Predictions of a model fitted to DFT (not simulated directly):

formula; symmetry; method; imaginary part of the interband dielectric function at 1.25 eV
monoclinic Fe3InPt3Sn3Sr3; Pm, No. 6; ML-r2SCAN; 24.0